formula, space group, method, zero-frequency electronic birefringence Δn(0)
LaY7Ni4F32, "Cm, no. 8", ML-r2SCAN+U shifted to the HSE06 gap, 0.017
MgCa2TeS6, "C2/c, no. 15", ML-r2SCAN shifted to the HSE06 gap, 0.15
KBiF4, "I41/a, no. 88", ML-r2SCAN shifted to the HSE06 gap with spin–orbit coupling, 0.013
LiTi2Br6, "P-1, no. 2", ML-r2SCAN+U+rVV10 shifted to the HSE06 gap, 0.4